Estimates, from a fitted model

Columns: ML-estimated volume per atom [Å³]; ML-estimated Debye temperature [K]; ML-estimated hardness [GPa]
CuBC8H8Cl2O2 11.68 261 2.13
RbSnS2 27.0 206 1.52
NaClBr4 31.0 124 0.395
SrZnPdO4 13.12 384 7.0
ScH6Au3C6N6O3 14.24 190 1.85
Yb-Pd compound Yb5Pd3 24.9 152 1.70
AlGeV2O9 13.45 490 8.3
P2GeSO4 17.89 254 3.02
Sn2H3CAsO3F2 13.85 213 2.03
Li4Zn3F10 (lithium zinc fluoride) (Cmce, orthorhombic) 10.37 448 2.39
In2Tl2GeSe6 29.1 154 1.49
CoLiSi3C2 11.24 679 12.2
YNa2RbSi6O15 13.84 486 6.5
Pb5ZnS4Cl4O12 17.68 212 1.36
Ti5InO2 (titanium indium oxide) 13.89 387 6.9
Yb-Pd-Ni compound YbPd2.8Ni0.2 (Pm-3m, cubic) 16.27 241 2.72
HoCoS2 (holmium cobalt sulfide) 18.21 299 3.59
AgAuI4O12 15.36 200 2.35
SrZn2V2O8 (strontium zinc vanadium oxide) 14.16 357 4.62
Al2H18CoP2O18 8.36 525 2.64
Cu-Hg-Tb compound CuHg2Tb 20.4 178 2.23
CsC6H5Cl2Br6 (P2_1/c, monoclinic) 20.3 141 0.96
Ag6ZnC4Br3F 20.1 153 1.52
Sn4RbAs3O12 15.99 293 4.09